Crystal & Symmetry & Theory & Mean electron effective mass [electron masses] \\
\hline
C6H6N2O4S & #4 & ML-r2SCAN+rVV10 & 7.2 \\
Mn7H4Sb6O24 & #2 & ML-r2SCAN+U & 0.40 \\
Ca2AgMnF8 & P-1 & ML-r2SCAN meta-GGA & 10.9 \\
K4W2O6Cu2·3H2O & #15 & ML-r2SCAN meta-GGA & 3.0 \\
jarandolite CaB3O7H3 & - & ML-r2SCAN meta-GGA & 0.59 \\
AlGa2NaSe5 & #36 & ML-r2SCAN meta-GGA & 0.262 \\
HfSb2O7 & #15 & ML-r2SCAN meta-GGA & 0.40 \\
C14H18CaN12O8 & #2 & ML-r2SCAN+rVV10 & 12.3 \\